Calculated results with some random noise added

approximate HSE06 hybrid DFT predicts that an oxygen divacancy (V_{O}–V_{O}) in tetragonal GeO2 has a transition level below conduction band (+1/0) of 0.76 eV.
approximate HSE06 hybrid DFT gives a magnesium–vacancy defect pair (Mg_{In}–V_{In}) in zinc-blende InP (remark: Mg_In–v_In(0) can rearrange into a lower defect; the host may rearrange around Mg_In–v_In(0); Mg_In–v_In can rearrange into a lower defect) a transition level above valence band (0/-3) of 1.51 eV.
approximate HSE06 hybrid DFT gives an aluminum–nitrogen defect pair (Al_{Sn}–N_{O}) in rutile SnO2 (space group P42/mnm) (remark: Al_Sn–N_O(+3) has rearranged away from the named sites) a transition level above valence band (+4/+3) of 1.14 eV.
approximate HSE06 hybrid DFT gives a boron–phosphorus defect pair (B_{Ge}–P_{Si}) in zinc-blende Si0.5Ge0.5 (ordered mixed crystal) (remark: P_Si(+1) can rearrange into a lower defect) a binding energy (positive if they attract) (B_Ge(-1) + P_Si(+1) → B_Ge–P_Si(0)) of 0.45 eV.
approximate HSE06 hybrid DFT predicts that F on O's site next to a vacancy of Zr in ZrSiO4 (space group I41/amd) (remark: v_Zr(-4) may not be converged) has a binding energy (positive if they attract) (F_O(+1) + v_Zr(-4) → F_O–v_Zr(-3)) of 2.45 eV.
approximate HSE06 hybrid DFT gives an aluminum–vacancy defect pair (Al_{Si}–V_{C}) in 4H-SiC (space group P63mc) a binding energy (positive if they attract) (Fermi level at mid-gap) of 1.37 eV.
approximate HSE06 hybrid DFT predicts that an aluminum–nitrogen defect pair (Al_{Ga}–N_{O}) in monoclinic Ga2O3 has a transition level above valence band (+1/0) of 1.65 eV.
approximate HSE06 hybrid DFT predicts that Cl on Te's site next to a vacancy of Te in ZnTe (space group F-43m) (remark: Cl_Te–v_Te(0) can rearrange into a lower defect; the host may rearrange around Cl_Te–v_Te(0); v_Te can rearrange into a lower defect) has a binding energy (positive if they attract) (between neutral defects) of 0.76 eV.
approximate HSE06 hybrid DFT gives a hafnium–vacancy defect pair (Hf_{Al}–V_{O}) in alpha-Al2O3 a transition level above valence band (-1/-2) of 7.57 eV.
approximate HSE06 hybrid DFT gives Cl on O's site next to Ta on Zr's site in monoclinic ZrO2 (space group P21/c) a binding energy (positive if they attract) (Cl_O(-1) + Ta_Zr(0) + e⁻ → Cl_O–Ta_Zr(-2)) of 0.78 eV.
approximate HSE06 hybrid DFT gives a fluorine–strontium defect pair (F_{O}–Sr_{La}) in hexagonal La2O3 (space group P-3m1) a binding energy (positive if they attract) (F_O(+1) + Sr_La(0) → F_O–Sr_La(+1)) of 0.71 eV.
approximate HSE06 hybrid DFT predicts that O on N's site next to a vacancy of N in Si2N2O (space group Cmc21) has a transition level above valence band (+2/0) of 2.4 eV.